Machine-learning estimates, not calculations

Nb₄O₅(101)/KHoS₂(0001) junction by ML-predicted r2SCAN+rVV10 (remark: this method failed a lab check: work of separation) => work of separation 0.9 J/m²
I-42d AgGaTe2(101) on R-3m Bi2GeTe4(0001) by ML-predicted r2SCAN+rVV10 => work of separation 0.2 J/m²
I41md NbP(001) on P-43m Cu3TaTe4(110) by ML-predicted r2SCAN+rVV10 (remark: this method failed a lab check: work of separation) => work of separation 2 J/m²
Fm-3m NaCl(100) on C2/m MgMoO4(110) by ML-predicted r2SCAN+rVV10 => work of separation 0.2 J/m²
Pd(111)/TaVO₅(101) junction by ML-predicted r2SCAN+rVV10 (remark: this method failed a lab check: work of separation) => work of separation 0.8 J/m²
K₂MgH₄(001)/InNbO₄(010) junction by ML-predicted r2SCAN+rVV10 => work of separation 0.6 J/m²
LuPd(100)/Na₂S(110) junction by ML-predicted r2SCAN+rVV10 (remark: this method failed a lab check: work of separation) => work of separation 1 J/m²
TaB₂(0001)/TiS₂(0001) junction by ML-predicted r2SCAN+rVV10 (remark: this method failed a lab check: work of separation) => work of separation 2.9 J/m²
P6/mmm MgB2(10-10) on P6/mmm ThIr5(11-21) by ML-predicted r2SCAN+rVV10 => work of separation 5 J/m²
In(101)/Co₂B(101) junction by ML-predicted r2SCAN+rVV10 => work of separation 2.4 J/m²
PtCoO₂(112̄0)/ScAlN₂(100) [wurtzite (11-20)] junction by ML-predicted r2SCAN+rVV10 (remark: this method failed a lab check: work of separation) => work of separation 2.1 J/m²
Li(110)/V₃Si(100) junction by ML-predicted r2SCAN+rVV10 => work of separation 2.1 J/m²
Pm-3n Nb3Ge(110) on Fm-3m BaTe(100) by ML-predicted r2SCAN+rVV10 (remark: this method failed a lab check: work of separation) => work of separation 1.1 J/m²
Ti₅Si₃(101̄1)/Mo₂C(101) junction by ML-predicted r2SCAN+rVV10 => work of separation 4.6 J/m²
Nb₅Se₄(100)/LaMg₂(110) junction by ML-predicted r2SCAN+rVV10 => work of separation 1.1 J/m²
WC(101̄0)/SrO(100) junction by ML-predicted r2SCAN+rVV10 (remark: this method failed a lab check: work of separation) => work of separation 0.8 J/m²
F-43m GaAs(100) on I4/m Ba2CaWO6(001) by ML-predicted r2SCAN+rVV10 => work of separation 1.5 J/m²
Sc₅Si₃(101̄0)/AlAs(110) junction by ML-predicted r2SCAN+rVV10 (remark: this method failed a lab check: work of separation) => work of separation 2.1 J/m²
Fm-3m CoSi2(111) on P-3m1 MgO2H2(0001) by ML-predicted r2SCAN+rVV10 (remark: this method failed a lab check: work of separation) => work of separation 0.4 J/m²
ThGe(100)/Mo₂C(101) junction by ML-predicted r2SCAN+rVV10 => work of separation 2.9 J/m²
K₃Sb(0001)/Pr₂O₂Se(0001) junction by ML-predicted r2SCAN+rVV10 => work of separation 0.3 J/m²
monoclinic MoO₂(101̄)/YMg(111) junction by ML-predicted r2SCAN+rVV10 => work of separation 3.7 J/m²
Pb(111) on a KMgF₃(110) substrate by ML-predicted r2SCAN+rVV10 (remark: this method failed a lab check: a work of adhesion's change between two substrates) => work of separation 0.3 J/m²
P4/mmm TiAl(110) on I41/amd Mo2N(100) by ML-predicted r2SCAN+rVV10 => work of separation 4.3 J/m²